Surrogate-model predictions

Within surrogate r²SCAN+rVV10, LuMg (100) (Pm-3m)/BiOF (001) (P4/nmm) (remark: this method failed a lab check: work of separation) is found to have an interface separation energy of 1.79 J/m². Within surrogate r²SCAN+rVV10, As (0001) (R-3m)/Pd3Sn (111) (Pm-3m) is found to have an interface separation energy of 1.35 J/m². Ir (111)/TiAl-terminated Ti3AlC (111) was studied in surrogate r²SCAN+rVV10 (remark: this method has passed no lab check, and failed one on pairs that react), where its work of interfacial separation per unit area equals 5.86 J/m². Within surrogate r²SCAN+rVV10, P63/mmc Be(10-10) on P4/nmm InBi(001) is found to have an interface separation energy of 0.83 J/m². HfN (100) (Fm-3m)/RbCaF3 (100) (Pm-3m) was studied in surrogate r²SCAN+rVV10 (remark: this method failed a lab check: work of separation), where its interface separation energy equals 1.49 J/m². IrSi (011) (Pnma)/B13C2 (01-12) (R-3m) was studied in surrogate r²SCAN+rVV10, where its interface separation energy equals 3.59 J/m². Y2BiO2 (103) (I4/mmm)/Th (100) (Fm-3m) was studied in surrogate r²SCAN+rVV10, where its interface separation energy equals 1.63 J/m². Within surrogate r²SCAN+rVV10, WSi2 (110) (I4/mmm)/La2TiO5 (001) (Pnma) (remark: this method failed a lab check: work of separation) is found to have an interface separation energy of 1.7 J/m².